| Crystal | Space group | Functional | Predicted least direct gap [eV] |
|---|---|---|---|
| SrIF5 | Cm | ML-PBE0 | 5.80 |
| AlLiBAsO7 | R-3 | ML-HSEsol | 5.99 |